Estimates for ideal, clean interfaces

Q: What does ML-r²SCAN+rVV10 give for the orthorhombic nickel germanide (001)/fcc copper(111) interface?
A: The work of interfacial separation is 2.69 J m⁻².

Q: What does ML-r²SCAN+rVV10 give for the orthorhombic platinum monogermanide (101)/titanium dioxide (110) (P4$_2$/mnm) interface (remark: this method failed a lab check: work of separation)?
A: The work of interfacial separation is 0.69 J m⁻².